According to ML-r2SCAN, Nb and Ga on each other's sites in NbGa2 (space group P6222) (charge: 0) has a formation energy of a pair of neighbouring anti-site defects of 2.80 eV.
At the ML model of a dielectric-dependent hybrid+SOC level, La0.5Y0.5Al0.25Sc0.75O3/Y0.5Bi0.5Al0.25Sc0.75O3 on KNb0.75Sb0.25O3(001) (remark: this method failed a lab check) shows a VBO (La₀.₅Y₀.₅Al₀.₂₅Sc₀.₇₅O₃ relative to Y₀.₅Bi₀.₅Al₀.₂₅Sc₀.₇₅O₃) of -0.94 eV.
According to ML-r2SCAN with HSE06 band edges, substitutional Li on the Mg site in double perovskite lanthanum magnesium titanate (defect formation energy minimized over growth conditions) (remark: further charges may be stable) has a defect formation energy with E_F halfway between the VBM and CBM of -0.28 eV.
According to ML-HSE06, ZrVCuSnGeO₁₀ (space group P4₂nm) has an estimated band gap of 1.82 eV.
At the ML-r2SCAN level, Y₄TaSn₈Mo₃Os₄Ru₁₂ (space group P4/mmm) shows an estimated band gap of 0.00 eV.
According to an ML model of a learned potential, non-crystalline Si-Ta-O-N (cation ratio Si:Ta = 78:22, N/(N+O) = 0.09) has a mass density of 3.39 g/cm^3.
At the ML-HSE06 level, LuAP perovskite (remark: without LO-TO splitting) shows a top zone-centre optical mode of 734 cm⁻¹.
According to ML-r2SCAN+rVV10, Ge₅GaIn₂ (space group Cmmm) has a rigidity modulus of 21.1 GPa.
At the ML-r2SCAN level, the (010) surface of HgIF (space group Pna21) shows a VBM depth below vacuum of 6.69 eV.
According to ML-r2SCAN, AlTiNbN₄ (space group C2/m) has a formation energy from the elements of -1.35 eV/atom.
According to ML-r2SCAN+rVV10, ordered Ag₂BPt₂Se₁.₅S₃.₅ (space group P4̄) has a conduction-band effective mass of 0.40 mₑ.
According to ML-r2SCAN, the Ba₃Lu–amorphous Al₂O₃ interface (remark: a learned potential made the glass; this method failed a lab check) has an effective work function (EWF) of 3.27 eV.
At the ML-r2SCAN level, amorphous Sb73B27 oxynitride with 21% N (remark: a learned potential made the glass) shows a low-frequency dielectric constant of 18.9.
At the ML-r2SCAN+D3 level, amorphous Sb20Si15Te44Se21 (remark: a learned potential made the glass) shows an energy of formation of -0.10 eV/atom.
At the ML-r2SCAN+rVV10 level, a (001)-oriented silicon diselenide surface (space group P2₁/c) shows a VBM depth below vacuum of 6.19 eV.
At the ML-r2SCAN+rVV10 level, a (110)-oriented CsMgAlS₃ surface (space group C222₁) shows a VBM depth below vacuum of 4.77 eV.